Within ML-r²SCAN+rVV10, Si-Sc-Mg-Sr-O glass (cation ratio Si:Sc:Mg:Sr = 58:29:10:3) (remark: a learned potential made the glass) is found to have an E of 83 GPa.